* Cs2Li3Br5O15 (P4/m): ML-r2SCAN+rVV10 modulus of elasticity in shear 12.8 GPa